Formula	Space group	Theory	Result
rhombohedral Mg7Ba6	R-3m	ML-DFT-r2SCAN	highest plasma frequency 2.17 eV
orthorhombic Mg7Ru2Y3	Cmmm	ML-DFT-r2SCAN	density 3.87 g/cm³